About these data: all values are estimated by a machine-learned model of the named method and are neither calculated nor measured. Some random noise has been added.

ML-r2SCAN+rVV10 work of separation for the Cd(0001)/HfO2(110) (polar orthorhombic hafnia structure) boundary decorated with a sheet density of 5.5e14 C atoms per cm² (remark: this method failed a lab check: a work of adhesion's change between two substrates): 1.2 J/m².
In ML-HSE06, the association energy (energy released on pairing, with all species neutral) associated with an added Al atom on top of the layer paired with the O-on-S substitution at nearest-neighbour distance in monolayer MoS2 is 1.5 eV.
When an interface holding 0.29 ML of Mg between Ti(0001) and Ga-ended 211 MAX-type Ti2GaC(0001) (remark: not checked against measurements) is treated with ML-r2SCAN, the work of separation is 2.8 J/m2.
[ML-r2SCAN] The interfacial work of separation (both surfaces relaxed, impurity retained by the one that binds it more strongly) for an overlayer of Au(111) on monoclinic tungsten trioxide-type WO3(001) with an amount of B equivalent to 0.87 ML at the buried interface (remark: not checked against measurements) is about 0.4 J/m².
If ML-r2SCAN is used for Be on a host lattice site where ZrSi meets Si(110) (remark: an idealized interface), the resulting interface segregation energy is about -1.96 eV.
Estimated relaxed work of separation (impurity left on the energetically preferred surface) for Al2O3(11-20) (corundum structure) covered first with O impurities at 8.4e14 cm⁻² and then with Cu(111) (remark: this method failed a lab check: a work of adhesion's change between two substrates) (ML-r2SCAN+rVV10): 2.3 J/m2.
We report the ML-r2SCAN relaxed separation energy per unit area for Cu(001) deposited over a sheet density of 3.8e14 Cl atoms per cm² on Sr-ended SrMoO3(001) (cubic perovskite structure) (remark: not checked against measurements) as 0.2 J/m².
For Al occupying one Si site at the buried interface of TaS2 (relaxed from COD 9007815)-covered Si(001) (remark: an idealized interface), the ML-r2SCAN interfacial dopant segregation energy is -1.4 eV.
Modelling a layer of Cu(001) on a substrate of Sb2O3(100) (valentinite structure) with 6.8 B atoms per square nanometre sandwiched between them (remark: this method failed a lab check: a work of adhesion's change between two substrates) with ML-r2SCAN+rVV10, one finds that the relaxed adhesion energy (work per area to split the interface, minimized over which surface keeps the impurity) is 0.9 J/m2.
Applied to a pair of adjacent defects in rutile SnO2 comprising Pd on the Sn sublattice and the O vacancy, ML-HSE06 gives the binding energy (energy released when two neutral defects form a neutral pair) as 2.1 eV.
Here the separation energy per unit area (after relaxation, impurity kept on the side that minimizes the energy) for Pb(111) deposited over 1.0e15 atoms/cm² of F on rock salt-type MgO(110) (remark: not checked against measurements) is given by ML-r2SCAN as 2.1 J/m2.
If you need the neutral binding energy (referenced to the two isolated neutral defects, positive if pairing is favoured) for Ta at an interstitial site with the Mn_Mo substitutional defect as its nearest neighbour in bulk 2H-MoS2, ML-HSE06 gives 1.4 eV.
The ML-r2SCAN data give the segregation energy per dopant atom for CaGe2 (CaSi2 type) on Si(111) with Sb at a site normally held by Si at the interface (remark: an idealized interface) as -1.3 eV.
